Neural-network predictions for real and hypothetical materials (not calculations).

Task: estimate the ML-DFT (r2SCAN) result for TiZn$_{16}$Sn$_7$Si$_8$P$_{32}$ (P-4, No. 81) (remark: without LO-TO splitting).
Answer: highest Γ-point phonon frequency 475 1/cm